These calculated values have been blurred a little, so none is exact

compound & space group & case & theory & result \\
\hline
alpha-quartz SiO2 & P3221 & nearest-neighbour configuration of Na at an interstitial site and Zr occupying one Si site & approximate HSE06 & complex binding energy with E_F at the valence band's top 0.06 eV \\
monoclinic HfO2 & - & N_O-Ti_Hf pair & approximate HSE06 & complex binding energy for total charge +2 1.06 eV \\
HfZrO4 & Pc & aluminum replacing a hafnium atom next to yttrium on the hafnium site, an ordered alloy & approximate HSE06 & defect-pair binding energy for Al_Hf(-1) + Y_Hf(-1) → Al_Hf–Y_Hf(-2) 0.06 eV \\
4H-SiC & P63mc & Ti_Si substitutional defect next to an interstitial C atom & approximate HSE06 & charge-neutral pair binding energy 1.72 eV \\